ML estimates for materials that may not exist:

[ML-r2SCAN meta-GGA] cubic Mg₉Ag₄Sb₁₄ in No. 195, (210) facet: E_surf = 0.48 J/m^2
[ML-r2SCAN meta-GGA] orthorhombic PuNpBiO₂ in No. 63, (010) facet: E_surf = 0.82 J/m^2